- Sr₁₂As₇O₅ [P3̄, no. 147]: ML-DFT-r2SCAN (remark: without LO-TO splitting) top zone-centre optical mode 435 cm⁻¹
- Ga₀.₈₁₂₅Al₀.₁₈₇₅As–In₀.₅Al₀.₅As₀.₆₂₅P₀.₃₇₅ heterointerface on GaAs₀.₅P₀.₅(001): ML-HSE06 with spin–orbit coupling (remark: this method failed a lab check) conduction band step from Al₀.₁₈₇₅Ga₀.₈₁₂₅As to In₀.₅Al₀.₅As₀.₆₂₅P₀.₃₇₅ -0.20 eV
- ZrSnO₃ [R3̄c, no. 167]: ML-r2SCAN+rVV10 effective mass of holes 0.89 m₀
- Ta₂Se/1L ZrSe₃ junction: ML-r2SCAN+rVV10 with HSE06 band edges (remark: this method failed a lab check) Schottky barrier Φ_n 0.44 eV
- YScCr2B8 [P2/m]: ML-DFT-r2SCAN heat of formation -0.68 eV per atom
- Ba₃Nb₅Sb₅ [P3̄1m, no. 162]: ML-r2SCAN, quasi-harmonic to first order direction-averaged linear expansion coefficient α_L(300 K) computed with the r2SCAN functional 10.1 ×10⁻⁶ K⁻¹
- N10H5TaO3 [P312]: ML-r2SCAN+rVV10 shear modulus μ 9.9 GPa
- C₂₄H₂₂O₁₂P₄Rb₂ [P1̄, no. 2]: ML-r2SCAN and r2SCAN+rVV10 static k value 4.22
- film of crystalline Zr₃TaN₄ on SiO₂: ML-DFT-r2SCAN (remark: a learned potential made the glass; this method failed a lab check) effective workfunction Φ_eff 4.67 eV
- Rb₂Cu₂PaTe₄ [C2/m, no. 12]: ML-r2SCAN+rVV10 effective mass of holes 3.02 m₀
- C23H34O3 [P1]: ML-r2SCAN+rVV10 m_e* 10.4 m₀
- Tl₂F₃ [C2/m, no. 12]: ML-DFT-r2SCAN (remark: without LO-TO splitting) top zone-centre optical mode 373 cm⁻¹
- Lu₃Si₅/AlGaN₂ (0001) interface: ML-DFT-r2SCAN interfacial energy γ 0.07 J/m2
- ordered CdTe₀.₇₅S₀.₂₅ [Pmm2, no. 25], sodium substitutional on cadmium (Na_{Cd}), at the defect's most favorable μ limit: ML-r2SCAN+rVV10 with HSE06 band edges (remark: further charges may be stable) formation energy ΔE_f with the Fermi level at the center of the bandgap 0.62 eV
- Hf6VZnB12 [Pmm2], (101) surface: ML-DFT-r2SCAN workfunction 3.99 eV
- GaSe₂ [P2₁/c, no. 14]: ML-r2SCAN+rVV10 shear modulus μ 12.6 GPa
- β-In₀.₅Al₁.₅O₃–β-In₀.₂₅Al₀.₇₅GaO₃ heterointerface on β-Al₀.₇₅Ga₁.₂₅O₃(2̄01): an ML model of a dielectric-dependent hybrid with spin–orbit coupling (remark: this method failed a lab check) conduction band step from β-Al₁.₅In₀.₅O₃ to β-Al₀.₇₅In₀.₂₅GaO₃ -0.45 eV
- Ga₀.₅₆₂₅In₀.₄₃₇₅As–Al₀.₈₇₅Ga₀.₁₂₅As₀.₉₃₇₅Sb₀.₀₆₂₅ heterointerface on InP(001): ML-HSE06 with spin–orbit coupling (remark: this method failed a lab check) conduction band step from In₀.₄₃₇₅Ga₀.₅₆₂₅As to Al₀.₈₇₅Ga₀.₁₂₅As₀.₉₃₇₅Sb₀.₀₆₂₅ 0.65 eV
- ScCrC2 [P63/mmc], (10-10) surface: an ML model of the study of adsorption in HSE06 (starting from r2SCAN's structures) ΔE_ads(OH) at the HSE06 level -1.50 eV
- Ni (001)/VC (110) interface: ML-r2SCAN+rVV10 (remark: this method failed a lab check) work of separation 4.99 J/m2
- HgInSiS₄ [I4̄, no. 82], vacancy on the indium sublattice (V_{In}), at the defect's most favorable μ limit: ML-r2SCAN with HSE06 band edges (remark: further charges may be stable) formation energy ΔE_f with the Fermi level at the center of the bandgap 1.12 eV
- Ba₂AcZrF₆ [C2/m, no. 12]: ML-DFT-r2SCAN effective mass of holes 3.3 m₀
- BaPdGe₂(010) surface [Cmcm, no. 63]: ML-r2SCAN+rVV10 E_surf 0.94 J/m2
- TaNi₆Zn₅(100) surface [Cmmm, no. 65]: ML-DFT-r2SCAN workfunction 4.75 eV
- a-Ga₂₆.₈Mg₁₉.₄O₄₂.₆N₁₁.₃: an ML model of a learned potential ρ_mass 3.78 g/cm^3
- Sn₂CuMnO₆(0001) surface [R3, no. 146]: ML-DFT-r2SCAN E_surf 0.65 J/m2
- SnTiO₃ [P4mm, no. 99], nickel substitutional on titanium (Ni_{Ti}): ML-DFT-HSE06 (remark: further charges may be stable) (0/1+) level relative to the valence band maximum 0.01 eV
- LaYRhGa [Amm2]: ML-DFT-r2SCAN estimated electronic band gap 0.00 eV
- film of largely disordered MoTl on HfO₂: ML-DFT-r2SCAN (remark: a learned potential made the glass) work of adhesion W_ad for rigid separation 0.85 J/m2
- La₂B₅ [C2/c, no. 15]: ML-DFT-r2SCAN Drude plasma frequency 1.90 eV
- CaTa₃Sn₂ [Fmm2, no. 42]: ML-DFT-r2SCAN shear modulus μ 65 GPa
- NbSe₂/1L Sb₂Te₃ junction: ML-r2SCAN+rVV10 work of adhesion W_adh for rigid separation 0.31 J/m2